ML-r²SCAN gives Ca5HfN4F2 (space group Amm2) an ε(0) of 13.2.

ML-HSE06 with spin–orbit coupling gives a ZnCdSe (Zn fraction 0.4375)/GaAsSb (Sb fraction 0.1875) heterostructure, strained to GaAs (110) (remark: this method failed a lab check) a conduction band discontinuity ΔE_c (positive if higher in GaAs0.8125Sb0.1875) of 0.35 eV.

ML-r²SCAN gives ZrTiIrC3 (space group #70) an E_form of -0.54 eV atom⁻¹.

ML-r2SCAN+rVV10 gives Ni3Ti2 (space group #11) a bulk modulus B of 189 GPa.

ML-r2SCAN+rVV10 predicts that AgMg(110) on Ta-ended TaN(10−12) (tungsten carbide structure) (remark: this method failed a lab check) has an ideal work of separation of 2.69 J/m2.

ML-RPBE predicts that the (010) CaMg6Ga surface (space group #38) has an E_ad of H using RPBE of -0.20 eV.

ML-r2SCAN with HSE06's shift predicts that amorphous Si20.1Ta11.3O68.6 (remark: a learned potential made the glass; this method failed a lab check) has a predicted Tauc gap of 5.26 eV.

ML-r2SCAN+rVV10 gives ZnIn2Sb2Se7 (space group #5) a shear modulus of 13.4 GPa.

ML-r²SCAN gives Be3Rh on amorphous HfO2 (remark: a learned potential made the glass; this method failed a lab check) an effective gate work function φ_m,eff of 3.59 eV.

ML-r2SCAN+rVV10 gives a RbYS2(0001)/cubic CsPbBr3(100) stack (remark: this method failed a lab check) an ideal work of separation of 0.35 J/m2.

ML-r2SCAN+rVV10 predicts that NOClF4 (space group #108) has an effective mass of electrons of 3.8 m0.

ML-r2SCAN+rVV10 gives bilayer ThNBr (remark: this method failed a lab check) a W_sep of 0.368 J/m2.

ML-r2SCAN+rVV10 gives the (120) gadolinium indate surface (space group #62) a surface formation energy of 1.58 J/m2.

ML-HSE predicts that La5Te2AsP2 (space group P4/mcc) has a predicted bandgap energy of 0.00 eV.

ML-r²SCAN gives largely disordered RuY deposited on a-HfO2, with 7 interfacial O atoms per nm² (remark: a learned potential made the glass; this method failed a lab check) an effective gate work function φ_m,eff of 3.57 eV.

ML-r2SCAN+rVV10 gives Ga4Te5S (space group #25) an E_form of -0.42 eV atom⁻¹.

ML-r2SCAN with HSE06's shift predicts that amorphous P24.5Ta2.9Si1.4O71.2 (remark: a learned potential made the glass; this method failed a lab check) has a predicted Tauc gap of 5.63 eV.

ML-r2SCAN+rVV10 predicts that the (10-12) CsRb4CuP2 surface (space group #194) has a surface formation energy of 0.31 J/m2.

ML-HSE06 with spin–orbit coupling gives a SiGe (Ge fraction 0.75)/SiGe (Ge fraction 0.8125) heterostructure, strained to Si (001) (remark: this method failed a lab check) a conduction band discontinuity ΔE_c (positive if higher in Si0.1875Ge0.8125) of 0.03 eV.

ML-r2SCAN and r2SCAN+rVV10 gives lutetium oxychloride (space group #87) an electronic dielectric constant of 3.49.

ML-HSE06 with spin–orbit coupling gives In0.75Ga0.25As/Al0.9375Ga0.0625Sb on GaSb(001) (remark: this method failed a lab check) a valence band discontinuity ΔE_v (positive if higher in In0.75Ga0.25As) of -0.13 eV.

ML-r²SCAN gives Zn3InAlN4 (space group #119) a shear modulus of 77 GPa.

ML-r²SCAN gives the (001) Sr3HfSi2O9 surface (space group #14) a surface formation energy of 1.04 J/m2.

ML-r²SCAN predicts that a neutral Ag vacancy defect in Ag2RhF6 (space group #136) (at the Ag-rich extreme) has a defect formation enthalpy ΔH_f of 1.28 eV.

ML-r²SCAN predicts that the (10-10) surface of LaZnH (space group P63/mmc) has an E_vac − E_F of 2.98 eV.

ML-r²SCAN predicts that Pd3Au2B (space group Immm) has a bare plasma frequency ω_pl of 5.31 eV.

ML-r²SCAN predicts that Pt3PuO8 (space group #4) has a predicted bandgap energy of 0.48 eV.

ML-r2SCAN+U predicts that ZnBO2 (space group #122) has an E_form of -1.85 eV atom⁻¹.

an ML model of a dielectric-dependent hybrid with spin–orbit coupling predicts that a LaScO3/BaTiO3 heterostructure, strained to Ba0.5Pb0.5Zr0.5Sn0.5O3 (001) (remark: this method failed a lab check) has a conduction band discontinuity ΔE_c (positive if higher in BaTiO3) of -2.71 eV.

ML-r2SCAN+rVV10 gives C5H4O2N2 (space group P21) an effective mass of electrons of 4.6 m0.

ML-r2SCAN+rVV10 gives R-3m PdCoO2(0001) on P63/mcm Ti5Si3(10-10) (remark: this method failed a lab check) an ideal work of separation of 6.20 J/m2.

ML-r²SCAN gives Eu(CO3)Br (space group #5) a m_h of 3.4 m0.